* Li32Ti16AsN31 (P3m1), neutral N vacancy, N-rich: ML-DFT (r2SCAN) formation enthalpy 3.17 eV